Estimates, from a fitted model

For each compound: ML-estimated band gap [eV]; ML-estimated room-temperature thermal conductivity [W/(m K)]; ML-estimated Young's modulus [gigapascals]
Pb2Y3GdO8: 3.53 1.69 130
RuAs3Pb3O12: 2.48 1.61 67
Sn3MnNa2Se8: 1.49 0.85 29
Ba2B5H3Se11: 2.91 1.32 25
cubic Al0.5In0.5As0.75Sb0.25 (F-43m, No. 216): 1.25 5.3 79
Ge5Tl4Sb8Se24: 1.24 0.51 33
Ge3Ir2Se3: 0.74 11.4 180
InAgRb2Br6: 2.41 0.54 25
K0.2Rb0.8Br: 6.79 1.65 17
NdHS: 2.16 3.36 140
Sn0.7Ni2.3AsS3Se: 0.96 1.79 80
Ba0.03Eu0.97Ga2SiTe6: 1.19 0.71 40
CsCu0.51W1.49O6: 2.49 1.82 73
Cu0.88Ga0.815Ge0.051Sn0.119S2: 1.98 2.91 90
Si4P3.6As0.4Ru: 1.81 8.6 200
In1.85Cu0.13Se2.87: 1.35 1.48 40
LiBiSe2: 0.21 0.81 52
NiSb6Ir: 0.27 3.69 120
cerium oxide fluoride (CeOF): 3.10 4.32 140
GaSc2LiSe5: 1.74 1.81 63
Cs2SnBr5.2Cl0.8: 3.07 0.494 15
Bi2O1.51Te1.49: 0.33 0.95 57
CaLa1.94Nd0.06Ti3O10: 3.39 1.53 200
Bi2NiS3.2Se0.8: 0.42 0.89 54
cubic AlAs0.35Sb0.65 (F-43m, No. 216): 1.67 26.0 90
RbYO2: 5.58 4.14 140
La5As2Se9Cl3: 1.97 0.84 59
Zn2SiO3.99S0.01: 5.57 6.7 100
InAlSe3: 2.33 0.93 45
ScCeTbRbS5: 1.79 1.14 72
Te0.75Pt0.25I: 0.83 0.83 29
Li0.5GePb1.55Sr0.2S4: 2.07 0.59 44